Estimated by a model fitted to DFT

ML-predicted r²SCAN+rVV10 run on Ir(111) on top of δ-MoN-type MoN(101̄1) (remark: this method has passed no lab check, and failed one on pairs that react) finished: work of separation = 4.12 J/m^2
ML-predicted r²SCAN+rVV10 run on Pnma LaYO3(001) on R-3m CuAlO2(01-12) finished: work of separation = 1.68 J/m^2
ML-predicted r²SCAN+rVV10 run on rhombohedral InGaZnO₄(112̄0) on top of tetragonal HfSiO₄(101) finished: work of separation = 1.59 J/m^2
ML-predicted r²SCAN+rVV10 run on rhombohedral GaBO₃(101̄1) on top of cubic Li₂Te(110) finished: work of separation = 0.88 J/m^2
ML-predicted r²SCAN+rVV10 run on cubic CoSi(100) on top of cubic PaAs(100) finished: work of separation = 2.46 J/m^2
ML-predicted r²SCAN+rVV10 run on cubic V(110) on top of tetragonal Zr₂Si(211) finished: work of separation = 3.97 J/m^2
ML-predicted r²SCAN+rVV10 run on Al(001) on YAlO3(001) (orthorhombic perovskite structure) (remark: this method failed a lab check: a work of adhesion's change between two substrates) finished: work of separation = 1.45 J/m^2
ML-predicted r²SCAN+rVV10 run on P63/m Nb3S4(10-10) on Pm-3m MgPd(100) finished: work of separation = 1.86 J/m^2
ML-predicted r²SCAN+rVV10 run on Fm-3m Rb2O(111) on R-3m Bi2Se3(0001) finished: work of separation = 0.4 J/m^2
ML-predicted r²SCAN+rVV10 run on CuZn(110) on top of Ti-terminated 312 MAX-type Ti₃SiC₂(0001) (remark: this method has passed no lab check, and failed one on pairs that react) finished: work of separation = 3.87 J/m^2
ML-predicted r²SCAN+rVV10 run on cubic YMg(110) on top of hexagonal NiSb(101̄0) finished: work of separation = 2.38 J/m^2
ML-predicted r²SCAN+rVV10 run on hexagonal Hf₅Si₃(101̄0) on top of cubic ZrOS(110) (remark: this method failed a lab check: work of separation) finished: work of separation = 2.61 J/m^2
ML-predicted r²SCAN+rVV10 run on cubic HoRh(111) on top of cubic Al(111) finished: work of separation = 3.58 J/m^2
ML-predicted r²SCAN+rVV10 run on hexagonal NbB₂(0001) on top of monoclinic CuNbO₃(021) (remark: this method failed a lab check: work of separation) finished: work of separation = 3 J/m^2
ML-predicted r²SCAN+rVV10 run on W(110) on top of scheelite-type BaWO₄(001) (remark: this method failed a lab check: a work of adhesion's change between two substrates) finished: work of separation = 1.2 J/m^2
ML-predicted r²SCAN+rVV10 run on cubic HfIr₃(100) on top of W(110) (Im3̄m) finished: work of separation = 6.38 J/m^2
ML-predicted r²SCAN+rVV10 run on orthorhombic Cu₃Al(100) on top of hexagonal PbI₂(0001) [4H polytype] (remark: this method failed a lab check: work of separation) finished: work of separation = 0.31 J/m^2
ML-predicted r²SCAN+rVV10 run on hexagonal WN(0001) on top of tetragonal Ta₅Ge₃(101) finished: work of separation = 5.68 J/m^2
ML-predicted r²SCAN+rVV10 run on tetragonal CaHBr(001) on top of cubic ZnRh₂O₄(100) finished: work of separation = 0.46 J/m^2
ML-predicted r²SCAN+rVV10 run on Cu3Au(111) on Ti-ended Ti3SiC2(0001) (312 MAX structure) (remark: this method has passed no lab check, and failed one on pairs that react) finished: work of separation = 4.05 J/m^2
ML-predicted r²SCAN+rVV10 run on cubic TiW(111) [bcc (111)] on top of orthorhombic Sr₂Nb₂O₇(010) (remark: this method failed a lab check: work of separation) finished: work of separation = 2.62 J/m^2
ML-predicted r²SCAN+rVV10 run on Pd(001) on top of C49-type HfSi₂(101) (remark: this method has passed no lab check, and failed one on pairs that react) finished: work of separation = 4.41 J/m^2
ML-predicted r²SCAN+rVV10 run on monoclinic TiO(201̄) on top of cubic Rh(100) finished: work of separation = 4.26 J/m^2
ML-predicted r²SCAN+rVV10 run on I4/m Hf5Te4(100) on Pm-3n Cr3Si(110) finished: work of separation = 2.77 J/m^2